Machine-learning estimates, not calculations

crystal, method, remark, result
lead(001) on niobium monoboride (111), surrogate r²SCAN+rVV10, "this method has passed no lab check, and failed one on pairs that react", work of separation (WoS) 1.8 J/m²
P-6m2 WC(10-10) on P42/mnm TaO2(100), surrogate r²SCAN+rVV10, -, work of interfacial separation 2.1 J/m²
cubic yttrium dihydride (111)/cubic tetrairon nitride (100) junction, surrogate r²SCAN+rVV10, -, work of interfacial separation 2.3 J/m²
lead(111) on lanthanum phosphate (001), surrogate r²SCAN+rVV10, this method failed a lab check: a work of adhesion's change between two substrates, work of separation (WoS) 0.4 J/m²